Surrogate-model predictions

formula, functional, remark, work of separation [J/m²]
IrSi(010) covered by ZrN(100), ML-estimated r2SCAN+rVV10, -, 2.58
PrPt2(100) covered by YPt2(110), ML-estimated r2SCAN+rVV10, -, 3.47
TaNi3(100) covered by Rh(110), ML-estimated r2SCAN+rVV10, -, 4.88
interface between Cu(111) and CoSi2(110), ML-estimated r2SCAN+rVV10, "this method has passed no lab check, and failed one on pairs that react", 3.18